# Surrogate-model predictions for materials that may not exist (not first-principles results)

interface of GaAs with Ga₀.₄₃₇₅Al₀.₅₆₂₅As grown on GaSb(001) by ML-HSE06+SOC (remark: this method failed a lab check) → barrier height for electrons going from GaAs to Al₀.₅₆₂₅Ga₀.₄₃₇₅As 0.54 eV
interface of Cd₀.₆₈₇₅Zn₀.₃₁₂₅Te with Cd₀.₉₃₇₅Zn₀.₀₆₂₅Te grown on InSb(110) by ML-HSE06+SOC (remark: this method failed a lab check) → barrier height for electrons going from Zn₀.₃₁₂₅Cd₀.₆₈₇₅Te to Zn₀.₀₆₂₅Cd₀.₉₃₇₅Te 0.01 eV
In0.8125Al0.1875As/In0.6875Ga0.3125As on InP(001) by ML-HSE06+SOC (remark: this method failed a lab check) → barrier height for electrons going from In₀.₈₁₂₅Al₀.₁₈₇₅As to In₀.₆₈₇₅Ga₀.₃₁₂₅As -0.21 eV
interface of GaAs₀.₀₆₂₅P₀.₃₇₅Sb₀.₅₆₂₅ with In₀.₅Al₀.₄₃₇₅Ga₀.₀₆₂₅As grown on AlP₀.₆₈₇₅Sb₀.₃₁₂₅(001) by ML-HSE06+SOC (remark: this method failed a lab check) → barrier height for electrons going from GaAs₀.₀₆₂₅P₀.₃₇₅Sb₀.₅₆₂₅ to In₀.₅Al₀.₄₃₇₅Ga₀.₀₆₂₅As -0.33 eV
interface of Ge₀.₁₅₆₂₅Si₀.₈₄₃₇₅ with Zn₀.₆₈₇₅Mg₀.₃₁₂₅S₀.₁₈₇₅Se₀.₈₁₂₅ grown on Si(110) by ML-HSE06+SOC (remark: this method failed a lab check) → barrier height for electrons going from Si₀.₈₄₃₇₅Ge₀.₁₅₆₂₅ to Zn₀.₆₈₇₅Mg₀.₃₁₂₅S₀.₁₈₇₅Se₀.₈₁₂₅ 0.24 eV
In0.125Al0.875As0.9375P0.0625/AlAs0.8125P0.1875 on InP(001) by ML-HSE06+SOC (remark: this method failed a lab check) → barrier height for electrons going from In₀.₁₂₅Al₀.₈₇₅As₀.₉₃₇₅P₀.₀₆₂₅ to AlAs₀.₈₁₂₅P₀.₁₈₇₅ -0.17 eV
interface of Ga₀.₃₁₂₅In₀.₆₈₇₅P with In₀.₆₈₇₅Al₀.₃₁₂₅As₀.₆₂₅P₀.₃₇₅ grown on InP(001) by ML-HSE06+SOC (remark: this method failed a lab check) → barrier height for electrons going from In₀.₆₈₇₅Ga₀.₃₁₂₅P to In₀.₆₈₇₅Al₀.₃₁₂₅As₀.₆₂₅P₀.₃₇₅ 0.06 eV
interface of Al₀.₀₆₂₅Ga₀.₉₃₇₅As₀.₅₆₂₅Sb₀.₄₃₇₅ with Cd₀.₃₇₅Zn₀.₆₂₅Se grown on InP(001) by ML-HSE06+SOC (remark: this method failed a lab check) → barrier height for electrons going from Al₀.₀₆₂₅Ga₀.₉₃₇₅As₀.₅₆₂₅Sb₀.₄₃₇₅ to Zn₀.₆₂₅Cd₀.₃₇₅Se -0.19 eV
interface of Ge₀.₇₈₁₂₅Si₀.₂₁₈₇₅ with Si grown on CdS₀.₄₃₇₅Se₀.₅₆₂₅(110) by ML-HSE06+SOC (remark: this method failed a lab check) → barrier height for electrons going from Si₀.₂₁₈₇₅Ge₀.₇₈₁₂₅ to Si -0.14 eV
InAs/In0.4375Al0.375Ga0.1875As on InP(110) by ML-HSE06+SOC (remark: this method failed a lab check) → barrier height for electrons going from InAs to In₀.₄₃₇₅Al₀.₃₇₅Ga₀.₁₈₇₅As 0.44 eV
interface of Ga₀.₆₈₇₅In₀.₃₁₂₅N with GaN grown on AlN(0001) by ML-HSE06+SOC (remark: this method failed a lab check) → barrier height for electrons going from In₀.₃₁₂₅Ga₀.₆₈₇₅N to GaN 0.90 eV
interface of CdS with AlSb₀.₇₅As₀.₂₅ grown on GaP(001) by ML-HSE06+SOC (remark: this method failed a lab check) → barrier height for electrons going from CdS to AlAs₀.₂₅Sb₀.₇₅ 0.38 eV
interface of ZnTe with ZnTe₀.₆₈₇₅S₀.₃₁₂₅ grown on GaSb(001) by ML-HSE06+SOC (remark: this method failed a lab check) → barrier height for electrons going from ZnTe to ZnS₀.₃₁₂₅Te₀.₆₈₇₅ -0.49 eV
interface of Ga₀.₁₂₅Al₀.₈₇₅As with Al₀.₂₅Ga₀.₇₅As₀.₃₁₂₅Sb₀.₆₈₇₅ grown on AlAs(110) by ML-HSE06+SOC (remark: this method failed a lab check) → barrier height for electrons going from Al₀.₈₇₅Ga₀.₁₂₅As to Al₀.₂₅Ga₀.₇₅As₀.₃₁₂₅Sb₀.₆₈₇₅ -0.05 eV
Si0.21875Ge0.78125/AlAs0.875Sb0.125 on Si0.375Ge0.625(001) by ML-HSE06+SOC (remark: this method failed a lab check) → barrier height for electrons going from Si₀.₂₁₈₇₅Ge₀.₇₈₁₂₅ to AlAs₀.₈₇₅Sb₀.₁₂₅ -0.18 eV
interface of Ga₀.₁₂₅Al₀.₈₇₅As with Ga₀.₈₁₂₅In₀.₁₈₇₅P grown on InP(110) by ML-HSE06+SOC (remark: this method failed a lab check) → barrier height for electrons going from Al₀.₈₇₅Ga₀.₁₂₅As to In₀.₁₈₇₅Ga₀.₈₁₂₅P -0.44 eV